ML-DFT-r2SCAN predicts that Sr7At3H9Br2 (P-6) (at 300 K) has a median group velocity of heat-carrying phonons of 1.63 km s⁻¹.
ML-r2SCAN + SOC predicts that Sr3SeS2 (Pmm2, no. 25) has a spin-splitting strength α in the conduction band of 0.0642 eV Å.